Estimates, from a fitted model

In contrast, InAs0.61Sb0.39 has an ML-estimated band gap of 0.38 electron-volts.
In contrast, ClGaGe2O6 has an ML-estimated band gap of 5.32 electron-volts.
In contrast, AlRbBr4 has an ML-estimated band gap of 5.55 electron-volts.
In contrast, Ge0.47Te0.2Pb0.53S0.8 has an ML-estimated band gap of 0.44 electron-volts.
In contrast, AlRbSe2 has an ML-estimated band gap of 3.55 electron-volts.
In contrast, Tl6TeI4 has an ML-estimated band gap of 1.88 electron-volts.
In contrast, Na3NbS4 has an ML-estimated band gap of 2.03 electron-volts.
In contrast, Li6CdTe2O10 has an ML-estimated band gap of 3.92 electron-volts.